Ti2Si (Pnma); ML-r2SCAN meta-GGA; resistivity times mean free path 21.9 ×10⁻¹⁶ Ω m²
BaIrV2Ge (P4/mmm); ML-r2SCAN meta-GGA; resistivity times mean free path 38.0 ×10⁻¹⁶ Ω m²
Hf3Ta6Ni2Pt (P4); ML-r2SCAN meta-GGA; resistivity times mean free path 16.2 ×10⁻¹⁶ Ω m²
GaNiMg2 (P-1); ML-r2SCAN meta-GGA; resistivity times mean free path 16.0 ×10⁻¹⁶ Ω m²
Cu2Ni3Ca (P6/mmm); ML-r2SCAN meta-GGA; resistivity times mean free path 12.7 ×10⁻¹⁶ Ω m²
Ba3Sr2Al3 (Immm); ML-r2SCAN meta-GGA; resistivity times mean free path 36.8 ×10⁻¹⁶ Ω m²
GaYBaGe (Amm2); ML-r2SCAN meta-GGA; resistivity times mean free path 39.4 ×10⁻¹⁶ Ω m²
SrY2Pd4Ga2 (C2/m); ML-r2SCAN meta-GGA; resistivity times mean free path 17.4 ×10⁻¹⁶ Ω m²
SrRhSn6 (Amm2); ML-r2SCAN meta-GGA; resistivity times mean free path 22.1 ×10⁻¹⁶ Ω m²
Hf2NiAl (P-1); ML-r2SCAN meta-GGA; resistivity times mean free path 20.3 ×10⁻¹⁶ Ω m²
LaP2Ga2 (I4/mmm); ML-r2SCAN meta-GGA; resistivity times mean free path 17.5 ×10⁻¹⁶ Ω m²
Pd3ZnY4 (Cmmm); ML-r2SCAN+rVV10; resistivity times mean free path 13.2 ×10⁻¹⁶ Ω m²
Au7Sb (C2/m); ML-r2SCAN meta-GGA; resistivity times mean free path 13.6 ×10⁻¹⁶ Ω m²
Pt4In42UZr7Y14 (R3m); ML-r2SCAN meta-GGA; resistivity times mean free path 38.5 ×10⁻¹⁶ Ω m²
RhNiZr2 (P-1); ML-r2SCAN meta-GGA; resistivity times mean free path 14.2 ×10⁻¹⁶ Ω m²
BaRh3PAs (Cmcm); ML-r2SCAN meta-GGA; resistivity times mean free path 26.9 ×10⁻¹⁶ Ω m²